This document contains no calculations or measurements, only machine-learned estimates of what each named method would give. Some random noise has been added.

For arsenic at the tellurium position paired with scandium at the cadmium position in zinc-blende CdTe, the ML-HSE06 hybrid DFT binding energy (positive if they attract) (between neutral defects) is 1.68 eV.
With exchange and correlation described by ML-HSE06 hybrid DFT, the complex binding energy (neutral defects, positive means attraction) for the complex formed by F replacing O and the Au interstitial in wurtzite ZnO (P63mc) is 0.98 eV.
ML-HSE06 hybrid DFT predicts the E_bind (positive means attraction) for neutral pair from neutral constituents for the Co_B-Pt_B associate in zinc-blende BN to be 1.48 eV.
We report the ML-HSE06 hybrid DFT association energy (neutral pair from neutral constituents, energy cost of separating the pair) for the Hf_i–S_i complex in CuAu-type GaInAs2 (ordered mixed crystal) as 0.8 eV.
The ML-HSE06 hybrid DFT data give the pair binding energy (positive if bound) for neutral defects for the hafnium vacancy adjacent to tungsten at the zirconium position (V_{Hf}–W_{Zr}) in Hf1 O4 Zr1 (Pc, monoclinic, ordered alloy) as 2.78 eV.
For reference, the ML-HSE06 hybrid DFT neutral-pair binding energy (positive when the pair is more stable than its separate neutral parts) for an added silver atom on top of the layer next to substitutional antimony on the S site in 1L-MoS2 is 1.5 eV.
Within the ML-HSE06 hybrid DFT approximation, the binding energy (neutral defects, positive = bound) for Mn on Mg's site next to interstitial Cu in MgO (Fm-3m) takes the value about 1.6 eV.
For a complex of interstitial chromium and interstitial oxygen in 3C-GaP, the binding energy (positive if they attract) (between neutral defects) expected from ML-HSE06 hybrid DFT is 1.3 eV.
Method: ML-HSE06 hybrid DFT; property: pair binding energy (positive means attraction) for neutral defects; structure: Y on W's site next to interstitial N in 2H-WS2 (P63/mmc); value: 1.1 eV.
For Ru on Ti's site next to Sb on Ti's site in rutile TiO2 (P42/mnm), the binding energy (neutral pair from neutral constituents, positive means attraction) at the ML-HSE06 hybrid DFT level of theory is 2.9 eV.
Note on the Hf-Zn pair (Hf_i–Zn_i) in 3C-silicon carbide: association energy (isolated defects minus complex) for neutral defects with ML-HSE06 hybrid DFT is 1.46 eV.
Evaluating the association energy (energy released on pairing) for neutral defects for a Cu interstitial paired with a Hf interstitial in hexagonal lanthanum oxide (P-3m1) with ML-HSE06 hybrid DFT gives 0.1 eV.
Note that the ML-HSE06 hybrid DFT binding energy of the complex for neutral pair from neutral constituents (energy cost of separating the pair) for the Te–Cl complex (Te$_{O}$–Cl$_{O}$) in zircon (ZrSiO$_4$) is -0.2 eV.
